Estimates, from a fitted model

-- ML-estimated electrical resistivity of GeNbAu (Pnma) is 122 μΩ cm
-- ML-estimated electrical resistivity of intermetallic SrGdPt is 307 μΩ cm